Neural-network predictions (not simulated directly).

junction between InGaAs (81.25% In) and InAsP (37.5% P) on Al0.9375Ga0.0625Sb(001) / ML-HSE06 + spin-orbit coupling (remark: this method failed a lab check) / conduction band offset ΔEc (positive if lower in In0.8125Ga0.1875As) 0.18 eV
junction between Al0.6875Ga0.3125As0.5P0.5 and AlAs on GaP(110) / ML-HSE06 + spin-orbit coupling (remark: this method failed a lab check) / conduction band offset ΔEc (positive if lower in Al0.6875Ga0.3125As0.5P0.5) -0.20 eV
junction between AlGaP (75% Al) and In0.25Ga0.75As0.3125P0.6875 on GaSb(001) / ML-HSE06 + spin-orbit coupling (remark: this method failed a lab check) / conduction band offset ΔEc (positive if lower in Al0.75Ga0.25P) -0.03 eV
junction between SiGe (87.5% Ge) and SiGe (46.875% Ge) on Si0.5Ge0.5(110) / ML-HSE06 + spin-orbit coupling (remark: this method failed a lab check) / conduction band offset ΔEc (positive if lower in Si0.125Ge0.875) -0.12 eV
junction between InGaP (37.5% In) and ZnSe on In0.5Al0.5P(001) / ML-HSE06 + spin-orbit coupling (remark: this method failed a lab check) / conduction band offset ΔEc (positive if lower in In0.375Ga0.625P) -0.06 eV
junction between InGaAs (43.75% In) and In0.375Al0.0625Ga0.5625As0.125P0.875 on GaP(001) / ML-HSE06 + spin-orbit coupling (remark: this method failed a lab check) / conduction band offset ΔEc (positive if lower in In0.4375Ga0.5625As) 0.40 eV
junction between SiGe (50% Ge) and SiGe (6.25% Ge) on Si0.25Ge0.75(001) / ML-HSE06 + spin-orbit coupling (remark: this method failed a lab check) / conduction band offset ΔEc (positive if lower in Si0.5Ge0.5) -0.40 eV
junction between GaAsSb (75% Sb) and In0.25Al0.75As0.875P0.125 on InP(001) / ML-HSE06 + spin-orbit coupling (remark: this method failed a lab check) / conduction band offset ΔEc (positive if lower in GaAs0.25Sb0.75) 0.09 eV
junction between InAlSb (81.25% In) and CdTe on CdTe(110) / ML-HSE06 + spin-orbit coupling (remark: this method failed a lab check) / conduction band offset ΔEc (positive if lower in In0.8125Al0.1875Sb) 0.30 eV
junction between InAlAs (68.75% In) and Cd0.1875Mg0.8125S0.5625Se0.4375 on ZnTe(001) / ML-HSE06 + spin-orbit coupling (remark: this method failed a lab check) / conduction band offset ΔEc (positive if lower in In0.6875Al0.3125As) 0.66 eV
junction between InGaAs (12.5% In) and InGaAs (50% In) on GaAs(001) / ML-HSE06 + spin-orbit coupling (remark: this method failed a lab check) / conduction band offset ΔEc (positive if lower in In0.125Ga0.875As) -0.21 eV
junction between In0.1875Al0.75Ga0.0625As and AlGaAs (31.25% Al) on Ge(110) / ML-HSE06 + spin-orbit coupling (remark: this method failed a lab check) / conduction band offset ΔEc (positive if lower in In0.1875Al0.75Ga0.0625As) 0.11 eV
In0.8125Ga0.1875As0.625Sb0.375/In0.5625Ga0.4375As on GaSb(001) / ML-HSE06 + spin-orbit coupling (remark: this method failed a lab check) / conduction band offset ΔEc (positive if lower in In0.8125Ga0.1875As0.625Sb0.375) -0.12 eV
junction between InAsP (87.5% P) and GaAs on GaAs(001) / ML-HSE06 + spin-orbit coupling (remark: this method failed a lab check) / conduction band offset ΔEc (positive if lower in InAs0.125P0.875) 0.20 eV
junction between ZnCdSe (43.75% Zn) and MgSTe (37.5% Te) on InP(001) / ML-HSE06 + spin-orbit coupling (remark: this method failed a lab check) / conduction band offset ΔEc (positive if lower in Zn0.4375Cd0.5625Se) 1.17 eV
junction between SiGe (75% Ge) and AlGaAs (6.25% Al) on GaAs(001) / ML-HSE06 + spin-orbit coupling (remark: this method failed a lab check) / conduction band offset ΔEc (positive if lower in Si0.25Ge0.75) 0.03 eV
junction between ZnTe and HgMgSe (43.75% Hg) on InP(001) / ML-HSE06 + spin-orbit coupling (remark: this method failed a lab check) / conduction band offset ΔEc (positive if lower in ZnTe) -1.44 eV
junction between AlAs and InAlP (56.25% In) on InP(001) / ML-HSE06 + spin-orbit coupling (remark: this method failed a lab check) / conduction band offset ΔEc (positive if lower in AlAs) 0.06 eV
junction between InGaP (62.5% In) and ZnMgS (56.25% Zn) on InP(001) / ML-HSE06 + spin-orbit coupling (remark: this method failed a lab check) / conduction band offset ΔEc (positive if lower in In0.625Ga0.375P) 0.51 eV
junction between AlAsSb (81.25% Sb) and InGaAs (75% In) on InP(110) / ML-HSE06 + spin-orbit coupling (remark: this method failed a lab check) / conduction band offset ΔEc (positive if lower in AlAs0.1875Sb0.8125) -0.81 eV
junction between InP and InAlAs (75% In) on GaSb(001) / ML-HSE06 + spin-orbit coupling (remark: this method failed a lab check) / conduction band offset ΔEc (positive if lower in InP) -0.14 eV
Zn0.8125Mg0.1875Se/In0.0625Al0.9375As on InP(001) / ML-HSE06 + spin-orbit coupling (remark: this method failed a lab check) / conduction band offset ΔEc (positive if lower in Zn0.8125Mg0.1875Se) 0.16 eV
junction between In0.8125Al0.125Ga0.0625As and GaAsSb (68.75% Sb) on InP(001) / ML-HSE06 + spin-orbit coupling (remark: this method failed a lab check) / conduction band offset ΔEc (positive if lower in In0.8125Al0.125Ga0.0625As) 0.57 eV
junction between AlAsSb (6.25% Sb) and In0.25Al0.75As0.6875P0.3125 on Ge(110) / ML-HSE06 + spin-orbit coupling (remark: this method failed a lab check) / conduction band offset ΔEc (positive if lower in AlAs0.9375Sb0.0625) 0.03 eV